Surrogate-model predictions

| compound | space group | method | ionization energy [eV] |
|---|---|---|---|
| LaBiZnO4(110) surface | P-421m | ML-r2SCAN | 5.12 |